Surrogate-model predictions

compound & symmetry & case & functional & result \\
\hline
zinc blende GaAs & F$\bar{4}$3m & Li–Li defect pair (Li$_\text{i}$–Li$_\text{i}$) & estimated HSE06 & E$_{bind}$ for neutral pair from neutral constituents (energy released on pairing) -0.12 eV \\
h-BN & P63/mmc & B on N's site next to Ga on B's site & estimated HSE06 & E$_{bind}$ for (B$_\text{N}$–Ga$_\text{B}$)$^{+2}$ from B$_\text{N}^{+1}$ + Ga$_\text{B}^{0}$ + h⁺ (energy released on pairing) 2.61 eV \\